Neural-network predictions for real and hypothetical materials (not first-principles results):

With ML-r²SCAN, we obtain for Nb as a dilute alloying solute in elemental gallium [#139] a solution enthalpy referenced to the pure solute element of -0.43 eV.
With ML-r²SCAN, we obtain for VNi$_{12}$Ga$_3$ [#123] a bare plasma frequency ω$_{pl}$ of 2.33 eV.
With ML-HSE06 + SOC, we obtain for the Hg$_{0.6875}$Cd$_{0.0625}$Mg$_{0.25}$S$_{0.6875}$Te$_{0.3125}$/ZnTe heterojunction on a (001) Zn$_{0.25}$Cd$_{0.75}$Se substrate (remark: this method failed a lab check) a conduction band offset (ZnTe relative to Hg$_{0.6875}$Cd$_{0.0625}$Mg$_{0.25}$S$_{0.6875}$Te$_{0.3125}$) of 1.65 eV.
With ML-r²SCAN+rVV10, we obtain for C$_8$H$_5$F$_3$N$_2$ [#145] a CBM effective mass of 5.7 m_e.
Calculations on Si/Ta site exchange in RbSi$_3$TaO$_9$ [#188] (charge: 0) with ML-r²SCAN yield an energy cost of swapping two nearby atoms of 2.47 eV.
With ML-r²SCAN+U and HSE06, we obtain for CuNiFe4O8 [C2/m] a low-frequency dielectric constant of 13.4.
With ML-r²SCAN+rVV10, we obtain for VRuSe$_4$ (2L) (remark: this method failed a lab check) an interfacial work of separation of 0.376 J/m^2.
Calculations on PtSn$_2$F$_8$ [#12] with ML-HSE06 yield an electronic part of the relative permittivity (ε$_{el}$) of 2.96.
Calculations on the (0001) surface of AlNbN2 [P63/mmc] (from the bulk band edges) with ML-HSE06 yield a valence band maximum below the vacuum level of 3.56 eV.
Calculations on MgFeSnPt [#216] with ML-r²SCAN yield a bare plasma frequency ω$_{pl}$ of 3.56 eV.
Calculations on a (010) slab of Ta$_2$Si$_2$O$_8$(SO$_4$) [#9] with ML-r²SCAN yield a surface formation energy of 1.31 J/m^2.
Calculations on C2/m NbAs2(10-1) on P4/mmm TaRu(110) with ML-r²SCAN+rVV10 (remark: this method failed a lab check) yield a separation work of 2.99 J/m^2.